Machine-learning estimates, not calculations

[surrogate r2SCAN+rVV10] RbLaO2(10-14) (R-3m)/SrBi2Ta2O9(100) (Cmc2_1) interface: work of separation = 1.4 J/m2